Formula, Space group, Method, Estimated band-gap energy [eV]
Ra2AgHg2V3O12, I41/acd, ML-DFT-HSE06, 3.32
AgCu2Al3O6, P63/mmc, ML-DFT-HSE06, 2.74
Te4O7(O2), P1, ML-DD-r2SCANH with spin-orbit coupling, 4.22
Tl3TaSe2S2, Fmm2, ML-DFT-HSE06, 2.52
Be3SbSe6BrF12, P-1, ML-DFT-HSE06, 1.76
Ba12Au5O2, C2/m, ML-DFT-HSE06, 0.00
Hf4Al3H6O2F27, P-6c2, ML-DFT-HSE06, 8.44
Al5N4, I-4, ML-DFT-HSE06, 0.00